Q: What does an ML model of the study of adsorption in HSE06 (starting from r2SCAN+rVV10's structures) give for the (110) surface of Co2GaV [Fm-3m]?
A: The HSE06 adsorption energy of S is -2.81 eV.

Task: estimate the ML-r²SCAN result for Te dissolved in Cu at 400 K.
Answer: free energy of grain boundary segregation -0.97 eV

Q: What does ML-r²SCAN give for the (111) surface plane of Hf4NbGe4 (hafnium niobium germanide) [Pnma]?
A: The specific surface energy is 1.86 J/m2.

Q: What does ML-r²SCAN give for Ra2Ni2Ru [P-3m1]?
A: The B0 is 28.2 GPa.